| Compound | Theory | Remark | Predicted Tauc bandgap E$_{g}$ [eV] |
|---|---|---|---|
| amorphous Ge27Sb27S38Te8 | ML-r2SCAN with HSE06's shift | a learned potential made the glass; this method failed a lab check | 0.70 |